Estimates, from a fitted model

# ML-estimated Debye characteristic temperature [kelvin]; ML-estimated bulk modulus [GPa]; ML-estimated mean atomic volume [Å³]; ML-estimated thermal conductivity [W/(m K)]; ML-estimated highest phonon frequency [wavenumbers]
W3Zn = 380, 262, 15.35, 32, 270
La3Cd3InCu15 = 270, 94, 16.34, 23, 240
La3Bi4Rh3 = 200, 89, 25.0, 1.4, 180
HI0.9Cl0.1 = 110, 7.1, 28.0, 1.2, 1900
TaTi = 190, 138, 17.75, 16, 250
BiPt2 = 180, 164, 18.58, 11, 170
MoW2 = 400, 300, 15.69, 130, 250
Se1.37Ni2Sn1.63 = 260, 91, 17.55, 17, 250
Al0.99In0.01N = 940, 209, 10.48, 74, 760
CeZrSi = 270, 68, 24.0, 6.4, 300
La0.97Yb0.03Os2Al9.74 (Cmcm) = 400, 114, 17.13, 5.0, 430
Bi2Cu2O4Ti2Y = 250, 90, 15.66, 5.6, 570
Eu(AsS2)2 = 220, 28.9, 23.8, 1.3, 380
La0.99Y0.01Co5 = 290, 105, 14.95, 16, 280
GdCuSb2 = 210, 72, 22.8, 18, 180
LuAlCu4 = 310, 115, 14.61, 36, 320